Estimates from a network trained on simulations for materials that may not exist (not first-principles results):

With ML-r2SCAN+rVV10 with HSE06 band edges, we obtain for cubic barium fluoride (110) on a rhombohedral cesium oxide (10-14) substrate, fit 2 a ΔEv (film relative to the substrate) of -5.05 eV. Calculations on perovskite yttrium scandate (100) on a tetragonal copper indium diselenide (110) substrate with ML-r2SCAN+rVV10 with HSE06 band edges yield a ΔEv (film relative to the substrate) of -2.45 eV.